- W₇₃Ta₂₇ amorphous alloy: ML-r2SCAN meta-GGA (remark: a learned potential made the glass) density ρ 16.59 g cm⁻³
- junction between Al₀.₉₃₇₅Ga₀.₀₆₂₅As₀.₅₆₂₅P₀.₄₃₇₅ and In₀.₃₁₂₅Al₀.₅Ga₀.₁₈₇₅P, (001) orientation, at the in-plane lattice constant of GaAs: ML-HSE06 + spin-orbit coupling (remark: this method failed a lab check) conduction band discontinuity ΔEc (positive if higher in the second layer) 0.11 eV
- Ba2Ga5SiAs5 in Pmn21: ML-r2SCAN meta-GGA (remark: without LO-TO splitting) ω_max(Γ) 345 1/cm
- Mn1 Se1 Te1 Zn1 in R3m, (101̄7) facet: ML-r2SCAN meta-GGA specific surface energy 0.45 J/m^2
- NbAu₂ (101̄1) [P6/mmm]/MgH₂ (101) [P4₂/mnm] interface, coincidence cell 2: ML-r2SCAN+rVV10 (remark: this method failed a lab check) work per unit area to separate the interface into two free surfaces 1.68 J/m^2
- Ba₃GeO (010) [Pnma] on a Sr₂In₂O₅ (100) [Ima2] substrate: ML-r2SCAN+rVV10 with HSE06 band edges valence band discontinuity ΔEv (positive if higher in the film) 1.83 eV
- Dy2PdGeO6 in P21/m: ML-r2SCAN meta-GGA conduction-band effective mass 1.79 m_0
- 1L-WSi₂N₄/Fe (110): ML-r2SCAN+rVV10 with HSE06 band edges (remark: this method failed a lab check) Schottky barrier height for electrons 0.93 eV
- bilayer PdS2: ML-r2SCAN+rVV10 (remark: this method failed a lab check) energy per unit area required to separate the layers 0.400 J/m^2
- calcium manganese fluoride (CaMnF₅) in P1̄: ML-r2SCAN meta-GGA electronic contribution to the dielectric constant 2.32
- a-(Al₂O₃)₀.₃₄₆(SiO₂)₀.₅₂₉(Nb₂O₅)₀.₁₂₅: ML-HSE06 hybrid DFT (remark: a learned potential made the glass) estimated gap with tail states 4.60 eV
- LiGeAlTe3 in Cmcm: ML-DD-r2SCANH with spin-orbit coupling estimated energy band gap 0.91 eV
- intermetallic Ti₅V₂Ir in I4/mmm: ML-r2SCAN meta-GGA bulk modulus B0 137 GPa
- Tl(0001) on NaCl(001) (rock salt structure): ML-r2SCAN+rVV10 (remark: this method failed a lab check) reversible work per unit area to separate the interface into two free surfaces 0.26 J/m^2
- As1 Cu2 Se5 in P4₁22: ML-r2SCAN+rVV10 bulk modulus B0 48.8 GPa
- ordered Cs₀.₅Li₀.₅I in Cmc2₁: ML-r2SCAN+rVV10 conduction-band effective mass 0.36 m_0
- I41/amd YSi2(001) on Fm-3m K2PtCl6(100), fit 4: ML-r2SCAN+rVV10 (remark: this method failed a lab check) work per unit area to separate the interface into two free surfaces 0.23 J/m^2
- Al1 B2 Bi1 O6 in P3̄1c: ML-r2SCAN meta-GGA static dielectric constant 17.3
- Nb₂GaC (0001) [P6₃/mmc]/Na₂O (111) [Fm3̄m]: ML-r2SCAN+rVV10 with HSE06 band edges (remark: this method failed a lab check) Schottky barrier height for electrons 2.37 eV
- a-Si₀.₇₃Hf₀.₂₇O₀.₆₅₁N₀.₈₉₉: ML-r2SCAN+rVV10 (remark: a learned potential made the glass) Young's modulus 161 GPa
- As1 Ba3 Sb1 in Pnma, (201) facet, from the bulk band edges: ML-HSE06 hybrid DFT E_vac − E_VBM 2.96 eV
- gold tantalum oxide (AuTaO₄) in Pmma, neutral oxygen-site vacancy (VO), at the O-rich extreme: ML-r2SCAN meta-GGA ΔEf 1.99 eV
- B2 Ge1 Te1 in I4̄2d, silicon at the boron position (SiB): ML-r2SCAN+rVV10 with HSE06 band edges (remark: further charges may be stable) (+/0) defect level above the top of the valence band 1.25 eV
- intermetallic Pu₂IrIn in Fm3̄m, (331) facet: ML-r2SCAN meta-GGA work function Φ 3.20 eV